# Values estimated by a neural network for real and hypothetical materials

[ML-HSE06 + SOC] Ga0.5625In0.4375Sb/In0.375Al0.625As0.625Sb0.375 grown on In0.125Al0.875Sb(001) (remark: this method failed a lab check): ΔE_v (In0.4375Ga0.5625Sb relative to In0.375Al0.625As0.625Sb0.375) = 0.48 eV
[ML-PBE0] Ca3MgTi8Cl40 [Cm]: estimated E_gap = 4.19 eV
[ML-r2SCAN with HSE06's shift] a-Hf25.3Si7.1Y3.2O54.1N10.3 (remark: a learned potential made the glass; this method failed a lab check): estimated E_Tauc = 4.34 eV
[ML-DFT (r2SCAN)] film of Sc3Mo on a-Al2O3, with 2 O/nm² at the interface (remark: a learned potential made the glass; this method failed a lab check): effective metal work function = 3.39 eV
[ML-r2SCAN+D4] Tl2S [P-3m1], (10-12) face: E_surf = 0.19 J/m2
[ML-DFT (r2SCAN)] Ca2Y2ZrCO2N2 [Cc]: compression modulus = 142 GPa
[ML-r2SCAN+rVV10] La4Cu3Bi8 [P-4m2], (112) face: work function Φ = 4.02 eV
[ML-r2SCAN+rVV10] Os2Te3Sb [P21], (001) surface: ionisation energy = 4.87 eV
[ML-HSE06+D3] Si(SO3)2 [P21/c]: estimated E_gap = 6.34 eV
[ML-DFT (PBEsol)] LaYRu2Si4 [Pm]: formation enthalpy = -0.83 eV atom⁻¹
[ML-hybrid DFT (HSE06)] ZnGeF6 [R-3], (01-12) face, from the bulk band edges: ionisation energy = 11.92 eV
[ML-DFT (r2SCAN)] LiY6AlCr2O14 [P4/mmm]: hole effective mass m_h* = 7.9 mₑ